{"compound": "Sr2MgGe2O7", "space_group": "P-421m", "system": "F on O's site, in the growth that favours it most", "method": "ML-r2SCAN with HSE06 band edges", "remark": "further charges may be stable", "formation energy in the -1 charge state with the Fermi level at the valence band maximum [eV]": 5.47}